ML estimates for known or invented materials (not simulated directly).

We ran ML-r2SCAN+rVV10 with HSE06 band edges on hexagonal C(0001) on top of MgTiO3(0001) (remark: this method failed a lab check) and found that its electron barrier height is 3.29 eV.

When MnPt(001) on top of Cu2CdSnTe4(001) is calculated with ML-r2SCAN+rVV10 with HSE06 band edges (remark: this method failed a lab check), the electron barrier height is 0.21 eV.

When Pm-3m RuAl(110) on Pm-3m BaZrO3(110) is calculated with ML-r2SCAN+rVV10 with HSE06 band edges (remark: this method failed a lab check), the electron barrier height is 1.01 eV.

When C2/m NbTe2(10-1) on Fm-3m NdN(100) is calculated with ML-r2SCAN+rVV10 with HSE06 band edges (remark: this method failed a lab check; 4f levels left out), the electron barrier height is 0.19 eV.

We ran ML-r2SCAN+rVV10 with HSE06 band edges on In(001) on top of MgSe(100) (remark: this method failed a lab check) and found that its electron barrier height is 0.88 eV.

We ran ML-r2SCAN+rVV10 with HSE06 band edges on MgPd(110) on top of cubic La2O3(110) (remark: this method failed a lab check) and found that its electron barrier height is 1.53 eV.

We ran ML-r2SCAN+rVV10 with HSE06 band edges on Zn(0001) on top of ScAlO3(110) (remark: this method failed a lab check) and found that its electron barrier height is 2.39 eV.

When Pm-3n V3Sn(110) on Cmc21 SrBi2Ta2O9(100) is calculated with ML-r2SCAN+rVV10 with HSE06 band edges (remark: this method failed a lab check), the electron barrier height is 0.78 eV.

We ran ML-r2SCAN+rVV10 with HSE06 band edges on K(110) on top of MnTe(0001) (remark: this method failed a lab check) and found that its electron barrier height is 0.35 eV.

When Au(111) on top of SrCaSi(001) is calculated with ML-r2SCAN+rVV10 with HSE06 band edges (remark: this method failed a lab check), the electron barrier height is 0.60 eV.

We ran ML-r2SCAN+rVV10 with HSE06 band edges on Ag3Sn(100) on top of YPtSb(110) (remark: this method failed a lab check) and found that its electron barrier height is 0.67 eV.

We ran ML-r2SCAN+rVV10 with HSE06 band edges on PaN(100) on top of InSb(111)A (remark: this method failed a lab check) and found that its electron barrier height is -0.10 eV.

We ran ML-r2SCAN+rVV10 with HSE06 band edges on Mo2N(101) on top of SnSe(100) [Pnma] (remark: this method failed a lab check) and found that its electron barrier height is 0.06 eV.

We ran ML-r2SCAN+rVV10 with HSE06 band edges on Ti5Te4(110) on top of hexagonal GaN(10-10) (remark: this method failed a lab check) and found that its electron barrier height is 0.95 eV.

When Re(10-10) on top of RbLuSe2(11-20), fit 2 is calculated with ML-r2SCAN+rVV10 with HSE06 band edges (remark: this method failed a lab check), the electron barrier height is 0.72 eV.

We ran ML-r2SCAN+rVV10 with HSE06 band edges on Pd2Si(11-21) on top of LaScO3(111) (remark: this method failed a lab check) and found that its electron barrier height is 2.71 eV.

We ran ML-r2SCAN+rVV10 with HSE06 band edges on W2C(101) on top of CeO2(111) (remark: this method failed a lab check) and found that its electron barrier height is 0.76 eV.

We ran ML-r2SCAN+rVV10 with HSE06 band edges on Pm-3n Nb3Pt(110) on P21/m TiS3(001) (remark: this method failed a lab check) and found that its electron barrier height is 0.01 eV.

We ran ML-r2SCAN+rVV10 with HSE06 band edges on Pnma IrSi(011) on P63/mmc GaSe(0001) (remark: this method failed a lab check) and found that its electron barrier height is 0.59 eV.

When I-4 Zr3Te(110) on Pnma LaInO3(100) is calculated with ML-r2SCAN+rVV10 with HSE06 band edges (remark: this method failed a lab check), the electron barrier height is 0.55 eV.

When TiSb2(101) on top of GaSb(110) is calculated with ML-r2SCAN+rVV10 with HSE06 band edges (remark: this method failed a lab check), the electron barrier height is 0.51 eV.

When Fm-3m VH2(111) on P63mc ZnS(0001)A is calculated with ML-r2SCAN+rVV10 with HSE06 band edges (remark: this method failed a lab check), the electron barrier height is 1.56 eV.

We ran ML-r2SCAN+rVV10 with HSE06 band edges on YMg(100) on top of AgLaOS(102) (remark: this method failed a lab check) and found that its electron barrier height is 0.13 eV.

When Pt(110) on top of c-BN(110) is calculated with ML-r2SCAN+rVV10 with HSE06 band edges (remark: this method failed a lab check), the electron barrier height is 3.35 eV.

When P63/mmc Mg(0001) on Cmcm InVO4(010) is calculated with ML-r2SCAN+rVV10 with HSE06 band edges (remark: this method failed a lab check), the electron barrier height is 0.83 eV.

When Pm-3m NiAl(110) on R-3c AlF3(01-12) is calculated with ML-r2SCAN+rVV10 with HSE06 band edges (remark: this method failed a lab check), the electron barrier height is 2.51 eV.

We ran ML-r2SCAN+rVV10 with HSE06 band edges on NbAu2(10-10) on top of RbLaSe2(10-14) (remark: this method failed a lab check) and found that its electron barrier height is 0.50 eV.

We ran ML-r2SCAN+rVV10 with HSE06 band edges on Co2Si(001) on top of BaSe3(100) (remark: this method failed a lab check) and found that its electron barrier height is 1.17 eV.

We ran ML-r2SCAN+rVV10 with HSE06 band edges on TbZn(110) on top of Dy2O3(110) (remark: this method failed a lab check; 4f levels left out) and found that its electron barrier height is 0.91 eV.

We ran ML-r2SCAN+rVV10 with HSE06 band edges on TiSi(210) on top of TlSbTe2(0001) (remark: this method failed a lab check) and found that its electron barrier height is -0.11 eV.

When Fm-3m Pt(110) on P21/m TiS3(001) is calculated with ML-r2SCAN+rVV10 with HSE06 band edges (remark: this method failed a lab check), the electron barrier height is 0.21 eV.

We ran ML-r2SCAN+rVV10 with HSE06 band edges on NdMg2(100) on top of BaS3(001) (remark: this method failed a lab check; 4f levels left out) and found that its electron barrier height is 0.36 eV.